Machine-learning estimates (not first-principles results):

Calculations on Al2ScSn in P63/mmc with ML-r2SCAN+rVV10 yield an enthalpy of formation of -0.33 eV/atom. With ML-r2SCAN+rVV10, we obtain for LiAuSe2 in C2/m an estimated energy band gap of 0.24 eV. Calculations on LiAgZn2SrTe4 in P-42m with ML-r2SCAN+rVV10 yield a bulk modulus of 41.9 GPa. With ML-HSE, we obtain for TlCl (thallium(I) chloride) in P2/m an optical dielectric constant of 4.45. With ML-r2SCAN+U+rVV10, we obtain for the Ca3Ti2O5(OH)4 (10-10) surface in P31m an IP of 5.75 eV. With ML-HSE, we obtain for the BaB2Si3O10 (1 0 -2) surface in P21/m (from the bulk band edges) an IP of 8.17 eV. With ML-r²SCAN, we obtain for amorphous O52Si48 oxide (remark: a learned potential made the glass) an εs of 4.44. Calculations on In3Ta on amorphous SiO2 with ML-r²SCAN (remark: a learned potential made the glass) yield an unrelaxed interfacial separation energy per unit area of 0.07 J/m^2. With ML-HSE, we obtain for Sc6PO8Cl7 in P21/m an estimated energy band gap of 5.12 eV. Calculations on Na interstitial migration in NaInBiSb3 in Pnma (ion charge: 2, path: the easiest) with ML-r2SCAN on a learned potential's paths yield an Em of 0.29 eV. With ML-HSE, we obtain for CsNbO2F2 in P21/c an optical dielectric constant of 3.01. With ML-r²SCAN, we obtain for PbSn(AlO3)2 in I-4 an optical dielectric constant of 3.57. Calculations on amorphous As37Sb12Si51 with an ML model of a learned potential yield a ρ_mass of 4.13 g cm⁻³. With ML-r²SCAN, we obtain for amorphous Si75Ta17Sc8 oxynitride with 20% N (remark: a learned potential made the glass) a formation energy E_f of -2.52 eV/atom. With ML-r2SCAN+rVV10, we obtain for R-3m Sr2NI(10-11) on P4/nbm BaAl2Te4(100) (remark: this method failed a lab check) a W_sep of 0.27 J/m^2. Calculations on the 1L-BiOI/vanadium diselenide interface with ML-r2SCAN+rVV10 with HSE06 band edges (remark: this method failed a lab check) yield an n-SBH of 0.38 eV. Calculations on the Fm-3m sodium telluride (111)/I-42d silver indium selenide (101) heterointerface with ML-r2SCAN+rVV10 with HSE06 band edges yield an Ev(Na2Te) - Ev(AgInSe2) of -0.10 eV. Calculations on Na2Al2SnS6 in C2/m with ML-r²SCAN yield a CBM effective mass of 0.85 mₑ. With ML-HSE06 + SOC, we obtain for the gallium arsenide/GaP0.125Sb0.875 interface on a (001) GaAs substrate (remark: this method failed a lab check) an Ev(GaAs) - Ev(GaP0.125Sb0.875) of -0.99 eV. With ML-r²SCAN, we obtain for the GdAgS2 (0001) surface in R-3m an IP of 5.17 eV. Calculations on Pnma MoO3(100) on Pnma La2TiO5(001), fit 2 with ML-r2SCAN+rVV10 with HSE06 band edges yield an Ev(MoO3) - Ev(La2TiO5) of -2.13 eV. With ML-r2SCAN+rVV10 with HSE06 band edges, we obtain for the P63mc beryllium oxide (11-20)/Pm-3m barium stannate (100) heterointerface an Ev(BeO) - Ev(BaSnO3) of -0.56 eV. Calculations on amorphous titanium germanium tantalum oxide (Ge/(Ti+Ge+Ta) = 0.27, Ta/(Ti+Ge+Ta) = 0.25) with ML-r2SCAN+rVV10 (remark: a learned potential made the glass) yield a ΔEf of -2.79 eV/atom. With ML-r²SCAN, we obtain for HfCuSn2 in P4/nmm a bulk modulus of 104 GPa. With ML-evGW0, we obtain for Ca2CdZn3P4 in C2/m an estimated energy band gap of 1.62 eV. Calculations on CrTi23O48 in Pmmm with ML-r2SCAN+U yield an enthalpy of formation of -3.26 eV/atom. With ML-r²SCAN, we obtain for the ErAu–zinc telluride (110) interface an interface energy E_int of -0.29 J/m^2. With ML-r2SCAN+rVV10, we obtain for the K4CdSbP (01-15) surface in R3m (from the bulk band edges) an IP of 2.62 eV. Calculations on K2Zn2PdO4 in Pbam with ML-r²SCAN yield an effective hole mass of 3.6 mₑ. Calculations on C incorporated on the As sublattice in Be3Ge2SiAs6 in I-42d (in the growth that favours it most) with ML-r2SCAN with HSE06 band edges (remark: further charges may be stable) yield a defect formation energy E^f for a mid-gap Fermi level of 1.81 eV. Calculations on the (10-10) surface of Hf4SiN2 in P63/mmc with ML-r²SCAN yield a vacuum work function of 3.49 eV. Calculations on a-S-As-Ge (18 at.% As and 9 at.% Ge, balance S) with ML-r2SCAN+D3 (remark: a learned potential made the glass) yield a formation energy E_f of -0.08 eV/atom.